{"compound": "Rb2NaReO4", "space_group": "I-4, no. 82", "method": "ML-r2SCAN", "hole effective mass along the c axis [m0]": 12}
{"compound": "Sr2La2PtO7", "space_group": "P-1, no. 2", "method": "ML-r2SCAN+rVV10", "hole effective mass along the c axis [m0]": 2.9}
{"compound": "Cs5Rb4MgCo2H17", "space_group": "C2/c, no. 15", "method": "ML-r2SCAN", "hole effective mass along the c axis [m0]": 34}
{"compound": "TaNO", "space_group": "R-3m, no. 166", "method": "ML-r2SCAN+rVV10", "hole effective mass along the c axis [m0]": 2.0}
{"compound": "Hf2NpF11", "space_group": "Ibam, no. 72", "method": "ML-r2SCAN", "hole effective mass along the c axis [m0]": 49}
{"compound": "Tm6UBiPO16", "space_group": "R-3, no. 148", "method": "ML-r2SCAN", "hole effective mass along the c axis [m0]": 6}
{"compound": "NdTi2O5", "space_group": "Pbam", "method": "ML-r2SCAN+U", "hole effective mass along the c axis [m0]": 6}
{"compound": "Ca4TiIn3Mo6Se16", "space_group": "R-3m, no. 166", "method": "ML-r2SCAN", "hole effective mass along the c axis [m0]": 2.5}
{"compound": "TiGeO4", "space_group": "Pmmm, no. 47", "method": "ML-r2SCAN", "hole effective mass along the c axis [m0]": 2.0}
{"compound": "Fr2Cs2TaNbS2Br10", "space_group": "P-1", "method": "ML-r2SCAN+rVV10", "hole effective mass along the c axis [m0]": 4}
{"compound": "K3Ca2H7", "space_group": "I4/mmm, no. 139", "method": "ML-r2SCAN", "hole effective mass along the c axis [m0]": 9}
{"compound": "lithium dimolybdate (Li2Mo2O7)", "space_group": "Cmce, no. 64", "method": "ML-r2SCAN", "hole effective mass along the c axis [m0]": 8}
{"compound": "C6F10Sn4", "space_group": "P21/c, no. 14", "method": "ML-r2SCAN+rVV10", "hole effective mass along the c axis [m0]": 2.2}
{"compound": "CdBe3Te4", "space_group": "I-42m, no. 121", "method": "ML-r2SCAN+rVV10", "hole effective mass along the c axis [m0]": 0.7}
{"compound": "CsTaN2", "space_group": "I-42d, no. 122", "method": "ML-r2SCAN", "hole effective mass along the c axis [m0]": 1.3}
{"compound": "SrCaZn2As3", "space_group": "C2/m, no. 12", "method": "ML-r2SCAN", "hole effective mass along the c axis [m0]": 0.6}